Estimates from a network trained on simulations for possibly hypothetical materials (not calculations).

Ta(110) on LaAlO3(10−10) (rhombohedral perovskite structure)
functional: ML-r2SCAN+rVV10
remark: this method failed a lab check
interfacial work of separation: 1.84 J m⁻²

CuZn(110)–Li2O(111) interface
functional: ML-r2SCAN+rVV10
remark: this method failed a lab check
interfacial work of separation: 0.53 J m⁻²

Zr(0001)–TiC(001) interface
functional: ML-r2SCAN+rVV10
remark: this method failed a lab check
interfacial work of separation: 3.56 J m⁻²

W(110) on TaN(110) (rock salt structure)
functional: ML-r2SCAN+rVV10
remark: this method failed a lab check
interfacial work of separation: 4.81 J m⁻²

Pd(111)–TiAl-terminated Ti3AlC(001) interface
functional: ML-r2SCAN+rVV10
remark: this method failed a lab check
interfacial work of separation: 4.61 J m⁻²

Ba(110)–Si-terminated W5Si3(110) interface
functional: ML-r2SCAN+rVV10
remark: this method failed a lab check
interfacial work of separation: 1.97 J m⁻²

Y(0001)–B-terminated VB2(0001) interface
functional: ML-r2SCAN+rVV10
remark: this method failed a lab check
interfacial work of separation: 4.85 J m⁻²

CuZn(110) on B-ended NbB2(0001) (aluminium diboride structure)
functional: ML-r2SCAN+rVV10
remark: this method failed a lab check
interfacial work of separation: 3.02 J m⁻²